Machine-learning estimates for materials that may not exist (not first-principles results)

ML-r2SCAN+rVV10 predicts that C₅H₉DyN₂O₈ (C222₁) (remark: 4f levels left out) has an estimated smallest direct band-gap energy Eg,dir of 5.22 eV. ML-r2SCAN predicts that ordered Ba₀.₂₅Ca₀.₇₅CO₃ (R32) has an estimated smallest direct band-gap energy Eg,dir of 5.48 eV. ML-r2SCAN gives KAgGeF₆ (Pnma) an estimated smallest direct band-gap energy Eg,dir of 3.30 eV. ML-HSE06 gives Rb₃AcCr₂O₉ (rubidium actinium chromium oxide) (P3̄m1) an estimated smallest direct band-gap energy Eg,dir of 3.29 eV. ML-HSE06 predicts that TiBe₂F₄ (titanium beryllium fluoride) (C2/m) has an estimated smallest direct band-gap energy Eg,dir of 2.24 eV. ML-r2SCAN gives Rb₂Li₂GeO₄ (P1̄) an estimated smallest direct band-gap energy Eg,dir of 4.39 eV. ML-r2SCAN+rVV10 predicts that C6H18N2O6S2Zn (C2/c) has an estimated smallest direct band-gap energy Eg,dir of 5.25 eV. ML-r2SCAN+U+rVV10 predicts that NbC2O7 (C2/m) has an estimated smallest direct band-gap energy Eg,dir of 1.09 eV. ML-r2SCAN+rVV10 gives Ta2SeO5 (Pc) an estimated smallest direct band-gap energy Eg,dir of 1.44 eV. ML-r2SCAN+rVV10 gives Ga3Te2S (Cm) an estimated smallest direct band-gap energy Eg,dir of 1.37 eV. ML-r2SCAN predicts that Ba₂MnCr₄Pb₂O₁₃ (P2₁/c) has an estimated smallest direct band-gap energy Eg,dir of 1.34 eV. ML-HSE06 predicts that NaTlCoMoO₅ (P4/mmm) has an estimated smallest direct band-gap energy Eg,dir of 2.33 eV. ML-HSE06 predicts that VB₅O₁₀ (P2₁/c) has an estimated smallest direct band-gap energy Eg,dir of 4.38 eV. ML-r2SCAN+rVV10 predicts that C₂H₂Br₂Cu₂O₃ (Pnna) has an estimated smallest direct band-gap energy Eg,dir of 1.85 eV. ML-HSE06 gives KBaBiNpO₇ (Imma) an estimated smallest direct band-gap energy Eg,dir of 2.37 eV. ML-HSE06 gives TiTeBr₂ (P1̄) an estimated smallest direct band-gap energy Eg,dir of 1.04 eV. ML-r2SCAN predicts that KSr₄B₃N₆ (Im3̄m) has an estimated smallest direct band-gap energy Eg,dir of 3.11 eV. ML-HSE06 predicts that K₂NpBr₄F₂ (C2/m) has an estimated smallest direct band-gap energy Eg,dir of 3.39 eV. ML-r2SCAN predicts that HoScS₃ (holmium scandium sulfide) (Pnma) (remark: 4f levels left out) has an estimated smallest direct band-gap energy Eg,dir of 2.23 eV. ML-HSE06 predicts that GdAuI6 (P-1) has an estimated smallest direct band-gap energy Eg,dir of 1.43 eV. ML-r2SCAN+U predicts that RaMoF4 (I4/mcm) has an estimated smallest direct band-gap energy Eg,dir of 3.42 eV. ML-HSE06 predicts that RbGdZnTe3 (Cmcm) has an estimated smallest direct band-gap energy Eg,dir of 2.12 eV. ML-HSE06 gives NaCeAs₂Se₆ (P2₁/c) an estimated smallest direct band-gap energy Eg,dir of 2.12 eV. ML-r2SCANh predicts that CaGa₂O₄ (calcium gallium oxide) (Fd3̄m) has an estimated smallest direct band-gap energy Eg,dir of 4.64 eV.